ML estimates for materials that may not exist (not simulated directly):

## Re(0001) coating on BaSO4(001)
ML-r²SCAN+rVV10 results
remark: this method failed a lab check
work of separation (WoS): 0.59 J/m²

## a-La-Al-Si-Ta-O (cation ratio La:Al:Si:Ta = 46:33:13:8)
ML-r²SCAN results
remark: a learned potential made the glass
estimated E_g (with band tails): 4.28 eV

## AlPO4 (P2, #3), Vac_O
ML-r²SCAN with HSE06 band edges results
remark: further charges may be stable
(+1/0) defect level above the top of the valence band: 1.90 eV

## Sc6TiS3 (P21/m), (201) surface
ML-r²SCAN results
work function: 3.30 eV

## TiAu8Zn2 (C2/m, #12)
ML-r²SCAN results
shear modulus: 29.7 GPa

## (1 0 0) La2ZnRh2 surface (C2/c, #15)
ML-r²SCAN results
work function: 2.76 eV

## K2MgHfSe4 (Pmm2)
ML-r²SCAN and r²SCAN+rVV10 results
static dielectric constant ε_0: 19.6

## Ge2Te3 (P-31m, #162)
ML-r²SCAN+rVV10 results
formation energy: -0.02 eV/atom

## amorphous tin-arsenic-tellurium (64 at.% Sn, 10 at.% As and 26 at.% Te)
ML-r²SCAN with HSE06's shift results
remark: a learned potential made the glass; this method failed a lab check
estimated E_g (Tauc): 0.27 eV

## TiAl3(112) contact on monoclinic Ga2O3(100)
ML-r²SCAN+rVV10 with HSE06 band edges results
remark: this method failed a lab check
Schottky barrier Φ_n: 0.08 eV

## Cs2S(100)/TiO2(112) (I41/amd)
ML-r²SCAN+rVV10 with HSE06 band edges results
ΔE_v (Cs2S relative to TiO2): 3.11 eV

## SrCaSn (Pnma, #62), Sn_i
ML-r²SCAN with HSE06 band edges results
remark: further charges may be stable
acceptor ionization energy (0/-1): 0.52 eV

## CaDyGa5B4 (F-43m), (110) surface
ML-r²SCAN results
work function: 3.76 eV

## Rb3GdY2O6 (I-42d, #122)
ML-r²SCAN results
shear modulus: 33.6 GPa

## Ag3SbS4 (Pmn21, #31), Te_Sb
an ML model of the study of a defect (r²SCAN, against HSE06's band edges) results
remark: further charges may be stable
formation energy of the defect with the Fermi level at mid-gap, under growth conditions that favour it: 0.89 eV

## interface of InP with ZnxCd1−xSe (x = 0.3125), coherently strained to (110)-oriented InP
ML-HSE06+SOC results
remark: this method failed a lab check
ΔE_v (InP relative to Zn0.3125Cd0.6875Se): 0.34 eV

## LaIn5Ni2Ge2 (I4/mmm, #139)
ML-r²SCAN results
estimated electronic band gap: 0.00 eV

## Hf8Zr18Ti4Ga9Sb9 (P-62m, #189)
ML-r²SCAN results
ω_p: 2.02 eV

## interface of In0.625Ga0.375As0.9375P0.0625 with AlAs1−xSbx (x = 0.4375), coherently strained to (001)-oriented InP
ML-HSE06+SOC results
remark: this method failed a lab check
ΔE_c (AlAs0.5625Sb0.4375 relative to In0.625Ga0.375As0.9375P0.0625): 0.90 eV

## CuInS2(101) covered by ScPdSb(110)
ML-r²SCAN+rVV10 results
remark: this method failed a lab check
work of interfacial separation: 1.34 J/m²

## interface of CdSe1−xTex (x = 0.5) with CdxMg1−xTe (x = 0.5625), coherently strained to (001)-oriented CdTe
ML-HSE06+SOC results
remark: this method failed a lab check
ΔE_v (CdSe0.5Te0.5 relative to Cd0.5625Mg0.4375Te): 0.10 eV

## Ni(111) coating on Ta-terminated Ta2AlC(0001)
ML-r²SCAN+rVV10 results
remark: this method failed a lab check
work of separation (WoS): 5.59 J/m²

## Ba2MgV2O8 (P2/c, #13)
ML-HSE06 results
estimated electronic band gap: 5.27 eV

## amorphous cobalt-boron-phosphorus (28 at.% Co, 42 at.% B and 30 at.% P)
ML-r²SCAN results
remark: a learned potential made the glass
density: 5.20 g/cm3

## SrSi15As (P3m1)
ML-r²SCAN results
formation energy: -0.08 eV/atom

## (0 1 1) PbGe2S6 surface (P21212, #18)
ML-r²SCAN results
IP: 5.88 eV

## LaHgSn (Pnma), neutral Sn vacancy, Sn-rich
ML-r²SCAN results
E_form: 1.44 eV

## SrCo4Sb12 (Im-3, #204), single Co ↔ Sr site swap, charge: 0
ML-r²SCAN results
energy cost of swapping two nearby atoms: 4.78 eV

## amorphous Si78La22 oxynitride with 23% N
ML-HSE06 results
remark: a learned potential made the glass
estimated E_g (with band tails): 4.62 eV

## amorphous Se67Si25Zr8 oxide
ML-r²SCAN with HSE06's shift results
remark: a learned potential made the glass; this method failed a lab check
estimated E_g (Tauc): 4.61 eV

## Mo2Ga (I4/mmm, #139)
ML-r²SCAN results
formation energy: -0.07 eV/atom

## (2 0 1) Ag5AsS5 surface (C2/m, #12)
ML-r²SCAN+rVV10 results
work function: 5.30 eV